# Machine-learning estimates

Crystal; Symmetry; System; Method; Remark; Result
tetragonal Y4Sb3Se; I4/mmm; -; ML-r2SCAN, from the Fermi surface; -; average plasma frequency ωp 3.49 eV
TaC(100) contact to monolayer WSi2N4; -; -; ML-r2SCAN+rVV10 with HSE06 band edges; this method failed a lab check; Schottky barrier height for electrons 0.39 eV
ScB2 on InGaAs2(110); -; -; ML-r²SCAN; -; interfacial energy 1.00 J m-2
Pt3In; P4/mbm; (101) surface; an ML model of the study of adsorption in HSE06+D4 (starting from r2SCAN+rVV10's structures); -; hydrogen adsorption energy E_ads at the HSE06-D4 level -0.79 eV
monoclinic KBaGdMo3O12; C2; -; ML-r2SCAN+U; -; B0 58 GPa
NaWSbO6; Imma; temperature: 300; ML-r²SCAN; -; κL (avg., isotopically pure, 300 K, r2SCAN-BTE) 2.95 W/m-K
InGaAs2 channel with an amorphous Nb0.7Dy0.3O2.2 dielectric; -; -; ML-r2SCAN with hybrid band edges; "a learned potential made the glass; this method failed a lab check; 4f levels left out"; conduction band step from InGaAs2 to Nb0.7Dy0.3O2.2 1.76 eV
junction between CdSe0.375Te0.625 and Cd0.5625Mg0.4375Te on a (001) Cd0.5625Mg0.4375Te substrate; -; -; ML-HSE06 + spin-orbit coupling; this method failed a lab check; valence band step from Cd0.5625Mg0.4375Te to CdSe0.375Te0.625 0.16 eV